# Approximate values from a learned model for known or invented materials

We ran ML-r2SCAN+rVV10 on amorphous silicon magnesium lanthanum oxynitride (Mg/(Si+Mg+La) = 0.37, La/(Si+Mg+La) = 0.14, N/(N+O) = 0.15) (remark: a learned potential made the glass) and found that its ρ is 3.48 g/cc. When amorphous Se0.44Ga0.3Sb0.26 is calculated with ML-r2SCAN+rVV10 (remark: a learned potential made the glass), the ρ is 5.22 g/cc. We ran ML-r2SCAN+rVV10 on amorphous strontium tantalum oxynitride (Ta/(Sr+Ta) = 0.33, N/(N+O) = 0.29) (remark: a learned potential made the glass) and found that its ρ is 5.85 g/cc. When Ni0.41Zr0.37Hf0.22 glass is calculated with ML-DFT (r2SCAN) (remark: a learned potential made the glass), the ρ is 9.23 g/cc. We ran ML-r2SCAN+rVV10 on amorphous Ge15Sn5Al80 (remark: a learned potential made the glass) and found that its ρ is 3.95 g/cc. We ran ML-r2SCAN+rVV10 on amorphous Zn0.6Si0.35Ga0.05O1.38 (remark: a learned potential made the glass) and found that its ρ is 4.15 g/cc. We ran ML-r2SCAN+rVV10 on amorphous Ga46Ta31C23 oxide (remark: a learned potential made the glass) and found that its ρ is 5.48 g/cc. We ran ML-r2SCAN+rVV10 on amorphous Al0.51Hf0.33Ge0.16O1.75 (remark: a learned potential made the glass) and found that its ρ is 5.83 g/cc. We ran ML-r2SCAN+rVV10 on amorphous B47Si45Ta8 oxide (remark: a learned potential made the glass) and found that its ρ is 2.52 g/cc. We ran ML-r2SCAN+rVV10 on amorphous Nb53B32Bi15 oxide (remark: a learned potential made the glass) and found that its ρ is 4.45 g/cc. When amorphous Se0.46Sb0.38Te0.16 is calculated with ML-r2SCAN+rVV10 (remark: a learned potential made the glass), the ρ is 5.37 g/cc. When amorphous Ga0.84Si0.16O1.58 is calculated with ML-r2SCAN+rVV10 (remark: a learned potential made the glass), the ρ is 4.65 g/cc. When Fe0.53Co0.38Nb0.09 glass is calculated with ML-DFT (r2SCAN) (remark: a learned potential made the glass), the ρ is 8.24 g/cc. When amorphous Ti0.61Nb0.27Hf0.08W0.04O2.17 is calculated with ML-r2SCAN+rVV10 (remark: a learned potential made the glass), the ρ is 4.71 g/cc. When amorphous S0.54B0.18Sb0.17Ge0.11 is calculated with ML-r2SCAN+rVV10 (remark: a learned potential made the glass), the ρ is 3.13 g/cc. When amorphous lanthanum aluminum oxynitride (Al/(La+Al) = 0.39, N/(N+O) = 0.28) is calculated with ML-r2SCAN+rVV10 (remark: a learned potential made the glass), the ρ is 5.36 g/cc. We ran ML-r2SCAN+rVV10 on amorphous Ta0.66Sr0.28Hf0.06O2.05 (remark: a learned potential made the glass) and found that its ρ is 7.08 g/cc. When amorphous hafnium boron oxynitride (B/(Hf+B) = 0.42, N/(N+O) = 0.74) is calculated with ML-r2SCAN+rVV10 (remark: a learned potential made the glass), the ρ is 7.75 g/cc. We ran ML-DFT (r2SCAN) on Cu0.7Ta0.24Zn0.06 glass (remark: a learned potential made the glass) and found that its ρ is 11.36 g/cc. When amorphous B0.54Y0.2Nb0.19Al0.07O1.69 is calculated with ML-r2SCAN+rVV10 (remark: a learned potential made the glass), the ρ is 3.56 g/cc. We ran ML-r2SCAN+rVV10 on amorphous Al0.5B0.34P0.16O1.66 (remark: a learned potential made the glass) and found that its ρ is 2.50 g/cc. We ran ML-r2SCAN+rVV10 on amorphous Si0.7Y0.15Ge0.08B0.07O1.89 (remark: a learned potential made the glass) and found that its ρ is 2.80 g/cc. We ran ML-r2SCAN+rVV10 on amorphous Si64Ti36 oxide (remark: a learned potential made the glass) and found that its ρ is 2.63 g/cc. We ran ML-r2SCAN+rVV10 on amorphous B0.67Si0.17Y0.16O1.59 (remark: a learned potential made the glass) and found that its ρ is 2.70 g/cc.